Machine-learning estimates, not calculations

InGaZnO4 (indium gallium zinc oxide) in P2/m, monoclinic, La_Ga-As_In associate, ordered mixed crystal by ML-predicted HSE06 (remark: shallow levels aren't counted) => E(+2/0) - E_VBM 2.48 eV
alpha-quartz silicon(IV) oxide in P3_221, trigonal, Li_i-Li_Si associate by estimated HSE06 (remark: shallow levels aren't counted) => E(+2/+1) - E_VBM 0.35 eV
β-gallium sesquioxide in C2/m, monoclinic, Mn_i-Sn_Ga associate by estimated HSE06 (remark: shallow levels aren't counted) => E(+4/+3) - E_VBM 1.01 eV
A-type lanthanum sesquioxide, O_i-Te_O associate by ML-HSE06 (remark: shallow levels aren't counted) => E(+6/+4) - E_VBM 0.7 eV
h-boron nitride in P6_3/mmc, hexagonal, Si_B-Ga_N associate by ML-predicted HSE06 (remark: shallow levels aren't counted) => E(−1/−3) - E_VBM 5.43 eV
beta-Si3N4 in P63/m, Te on N's site next to Zr on Si's site by surrogate HSE06 (remark: shallow levels aren't counted) => E(+3/+2) - E_VBM 0.31 eV
alpha-Al2O3 in R-3c, Be on Al's site next to Ca on Al's site by ML-predicted HSE06 (remark: shallow levels aren't counted) => E(+1/0) - E_VBM 0.92 eV
wurtzite GaN in P63mc, interstitial Fe next to interstitial Ga by ML-estimated HSE06 (remark: shallow levels aren't counted) => E(+3/+2) - E_VBM 1.77 eV
diamond-cubic germanium in Fd-3m, cubic, Cl_i-Mo_Ge associate by ML-predicted HSE06 (remark: shallow levels aren't counted) => E(+1/0) - E_VBM 0.63 eV
zincite (zinc monoxide), Cl_i-Ag_Zn associate by surrogate HSE06 (remark: shallow levels aren't counted) => E(+1/0) - E_VBM 0.71 eV
HfZrO4 in Pc, Re on Hf's site next to Ta on Hf's site, an ordered alloy by ML-HSE06 (remark: shallow levels aren't counted) => E(−4/−5) - E_VBM 5.5 eV
periclase (magnesium monoxide), Mn_i-V_O associate by surrogate HSE06 (remark: shallow levels aren't counted) => E(+5/+4) - E_VBM 0.76 eV
tetragonal rutile tin(IV) oxide, In_Sn-Cd_Sn associate by ML-predicted HSE06 (remark: shallow levels aren't counted) => E(+1/0) - E_VBM 0.35 eV
tetragonal strontium titanium trioxide, Cu_i-Al_Ti associate by estimated HSE06 (remark: shallow levels aren't counted) => E(+1/0) - E_VBM 1.77 eV
cubic aluminium arsenide, Ni_i-V_Al associate by surrogate HSE06 (remark: shallow levels aren't counted) => acceptor ionization energy (0/−1) 0.55 eV
4H-carborundum, vanadium substituting for Si next to Bi substituting for C by estimated HSE06 (remark: shallow levels aren't counted) => acceptor ionization energy (0/−1) 2.9 eV
2H-tungsten(IV) sulfide, Mn_i-Se_S associate by surrogate HSE06 (remark: shallow levels aren't counted) => E(+2/+1) - E_VBM 0.65 eV
rutile titanium(IV) oxide, W_Ti-Lu_Ti associate by surrogate HSE06 (remark: shallow levels aren't counted) => E(+1/0) - E_VBM 2.7 eV
bixbyite diindium trioxide in Ia-3, cubic, Na_i-Cr_i associate by estimated HSE06 (remark: shallow levels aren't counted) => E(+4/+3) - E_VBM 0.99 eV
cubic scandium sesquioxide, Fe_i-F_O associate by ML-predicted HSE06 (remark: shallow levels aren't counted) => E(+3/+2) - E_VBM 2.19 eV
HfO2 in Pca21, N on O's site next to Na on Hf's site by ML-predicted HSE06 (remark: shallow levels aren't counted) => E(+4/+2) - E_VBM 1.25 eV
sinoite (disilicon dinitride oxide), Zn_Si-C_O associate by surrogate HSE06 (remark: shallow levels aren't counted) => E(−2/−3) - E_VBM 4.51 eV
diamond cubic elemental silicon, Si_i-Cu_Si associate by surrogate HSE06 (remark: shallow levels aren't counted) => E(+1/0) - E_VBM 0.76 eV
HfSiO4 (hafnium(IV) silicate) in I4_1/amd, tetragonal, V_Hf-Cl_O associate by estimated HSE06 (remark: shallow levels aren't counted) => E(−1/−3) - E_VBM 2.23 eV
zinc-blende gallium monoarsenide in F-43m, cubic, Zn_Ga-Nb_Ga associate by estimated HSE06 (remark: shallow levels aren't counted) => acceptor ionization energy (0/−1) 1.01 eV
monoclinic zirconium(IV) oxide, Nb_Zr-Ag_Zr associate by estimated HSE06 (remark: shallow levels aren't counted) => E(−2/−3) - E_VBM 4.43 eV
cubic zinc monosulfide, V_Zn-Mn_Zn associate by ML-estimated HSE06 (remark: shallow levels aren't counted) => E(−1/−2) - E_VBM 1.49 eV
cubic calcium difluoride, La_Ca-Br_F associate by ML-estimated HSE06 (remark: shallow levels aren't counted) => E(+3/+2) - E_VBM 0.88 eV
2H-tungsten(IV) selenide, Cd_W-C_Se associate by ML-HSE06 (remark: shallow levels aren't counted) => acceptor ionization energy (0/−1) 0.53 eV
argutite (germanium(IV) oxide), Y_Ge-Ag_Ge associate by ML-predicted HSE06 (remark: shallow levels aren't counted) => E(−2/−3) - E_VBM 2.1 eV